Learned estimates of DFT results (not first-principles results).

[ML-DFT (r2SCAN)] Ge1 P1 Pd2 Zr2 (space group P-6m2): colour CIELAB (L*) = 76
[ML-DFT (r2SCAN)] Rb6In9Cu16Sn4S29 (space group R-3m): colour CIELAB (L*) = 58
[ML-DFT (r2SCAN)] Al3 Ga16 La8 Pt12 Sn1 (space group P-6m2): colour CIELAB (L*) = 77
[ML-DFT (r2SCAN)] C13 La6 Sc9 Se5 (space group C2/m): colour CIELAB (L*) = 64
[ML-DFT (r2SCAN)] Ba7Cu15Ni5P7 (space group Pmm2): colour CIELAB (L*) = 72
[ML-DFT (r2SCAN)] Ge6 Ir4 Y1 (space group I-42m): colour CIELAB (L*) = 72
[ML-r2SCAN+rVV10] Ca4 Ir1 S2 Te1 (space group P2_1/m): colour CIELAB (L*) = 59
[ML-DFT (r2SCAN)] Ag1 La1 P1 Rh1 (space group P4/nmm): colour CIELAB (L*) = 73
[ML-DFT (r2SCAN)] Au4 Ba3 Ca2 Mg2 (space group P-3m1): colour CIELAB (L*) = 87
[ML-DFT (r2SCAN)] Ge3 La1 Sr3 (space group C2/m): colour CIELAB (L*) = 72
[ML-DFT (r2SCAN)] La2 Ni4 Si4 Y1 (space group Immm): colour CIELAB (L*) = 72
[ML-r2SCAN+rVV10] Ca1 Ga1 In3 Mg1 (space group Pmc2_1): colour CIELAB (L*) = 89
[ML-DFT (r2SCAN)] Au10 Mo9 Nb2 Zr3 (space group P4/mmm): colour CIELAB (L*) = 81
[ML-DFT (r2SCAN)] Ca3Ag3Ga2 (space group Cmcm): colour CIELAB (L*) = 85
[ML-DFT (r2SCAN)] In8 Lu3 Mg10 Pd4 (space group Pc): colour CIELAB (L*) = 85
[ML-DFT (r2SCAN)] B2 ScPd: colour CIELAB (L*) = 72
[ML-DFT (r2SCAN)] LaYCo4Ge4 (space group P4mm): colour CIELAB (L*) = 71
[ML-DFT (r2SCAN)] HfTi7 (space group Fm-3m): colour CIELAB (L*) = 77
[ML-DFT (r2SCAN)] Mn1 Pd2 W1 (space group P4/mmm): colour CIELAB (L*) = 81
[ML-DFT (r2SCAN)] Fe2Au (space group Cmcm): colour CIELAB (L*) = 80
[ML-DFT (r2SCAN)] YMgRuZn (space group P-3): colour CIELAB (L*) = 81
[ML-DFT (r2SCAN)] Nb8Mg (space group Fmmm): colour CIELAB (L*) = 83
[ML-DFT (r2SCAN)] Co1 Cu1 Mg2 Pt2 Sn4 (space group P6/m): colour CIELAB (L*) = 81
[ML-DFT (r2SCAN)] Ag1 La1 Sb2 V1 (space group Imm2): colour CIELAB (L*) = 73
[ML-DFT (r2SCAN)] Mg1 Ni3 Pt2 (space group Pmm2): colour CIELAB (L*) = 83
[ML-DFT (r2SCAN)] Ge1 N1 Pt1 (space group Pnma): colour CIELAB (L*) = 69
[ML-DFT (r2SCAN)] CaAg2Au4Ga (space group R-3m): colour CIELAB (L*) = 88
[ML-DFT (r2SCAN)] WNi2 (space group Immm): colour CIELAB (L*) = 80
[ML-DFT (r2SCAN)] La5 Pd6 (space group Cmmm): colour CIELAB (L*) = 74
[ML-r2SCAN+rVV10] Bi1 Sc6 Se5 (space group C2/m): colour CIELAB (L*) = 58
[ML-DFT (r2SCAN)] Al4 Ni2 Sc1 (space group Pnma): colour CIELAB (L*) = 75
[ML-DFT (r2SCAN)] Sr2NiGa7 (space group P-4m2): colour CIELAB (L*) = 81